Ag (001)/RhSi (001) (FeSi type) by ML-r²SCAN+rVV10 (remark: this method failed a lab check) => interface separation energy 2.1 J/m2
NiO (100)/InGaSb2 (100) [zincblende (110)] by ML-r²SCAN+rVV10 (remark: this method failed a lab check) => work of separation per unit area 0.7 J/m2
BeMo on amorphous ZrO2 by ML-r2SCAN (remark: a learned potential made the glass) => work of separation W_sep without relaxation 3.0 J/m2
orthorhombic N18Rb8Ta9(130) slab (space group Pmc2_1) by ML-r2SCAN => work function Φ 3.7 eV
hexagonal AlSb4Y3(10-11) slab (space group P6_3/mmc) by ML-r²SCAN+rVV10 => specific surface energy 0.9 J/m2
TiLaPb2 (space group P4/mmm), (211) surface by ML-LDA => work function Φ 3.7 eV
LuO2 (space group C2/m), (001) surface by ML-r²SCAN+rVV10 => specific surface energy 1.2 J/m2
BiInO3 (010)/Nb5Te4 (110) by ML-r²SCAN+rVV10 (remark: this method failed a lab check) => work of separation per unit area 1.0 J/m2